ML-r²SCAN predicts that Ba₂MgIrO₆ (Fm3̄m) (at 300 K) has a 90% thermal conductivity accumulation frequency of 161 cm-1. ML-r²SCAN gives FeGa3N4 (P-43m) (at 300 K) a 90% thermal conductivity accumulation frequency of 178 cm-1. ML-r2SCAN+rVV10 predicts that Zr₄Sn₂Ge₃Pd₆S₃₀ (C2/m) (at 300 K) has a 90% thermal conductivity accumulation frequency of 102 cm-1. ML-r2SCAN+U gives MgNi₄O₅ (Immm) (at 300 K) a 90% thermal conductivity accumulation frequency of 221 cm-1.